crystal; space group; functional; mass density [g/cm^3]
Ru3MnSi4; P-4n2; ML-DFT-HSE06; 7.58
Ti6ZnBi; Pm-3; ML-DFT-r2SCAN; 6.63
Cs4Bi2O5; C2/m; ML-r2SCAN+rVV10; 5.87
K4SnCl6; Cmcm; ML-DFT-r2SCAN; 2.45